Ca-terminated CaSnO3 (010) (orthorhombic perovskite structure) with a Mo (110) overlayer / ML-r²SCAN+rVV10 with HSE06 band edges / Schottky barrier height for electrons 0.07 eV
SiO2 (110) (rutile structure) with a Cu (001) overlayer / ML-r²SCAN+rVV10 with HSE06 band edges / Schottky barrier height for electrons 3.46 eV
BeO (10−10) (wurtzite structure) with a Ru (0001) overlayer / ML-r²SCAN+rVV10 with HSE06 band edges / Schottky barrier height for electrons 5.49 eV
AgMg(110) on LiTaO3(11−20) (lithium niobate structure) / ML-r²SCAN+rVV10 with HSE06 band edges / Schottky barrier height for electrons 0.80 eV
C (001) (diamond structure) with a Pt (111) overlayer / ML-r²SCAN+rVV10 with HSE06 band edges / Schottky barrier height for electrons 4.47 eV
Tl(0001) on ThO2(110) (fluorite structure) / ML-r²SCAN+rVV10 with HSE06 band edges / Schottky barrier height for electrons 2.95 eV
ThO2 (110) (fluorite structure) with a Cu (001) overlayer / ML-r²SCAN+rVV10 with HSE06 band edges / Schottky barrier height for electrons 3.01 eV
BaO-terminated BaTiO3 (001) (cubic perovskite structure) with an Y (0001) overlayer / ML-r²SCAN+rVV10 with HSE06 band edges / Schottky barrier height for electrons 0.03 eV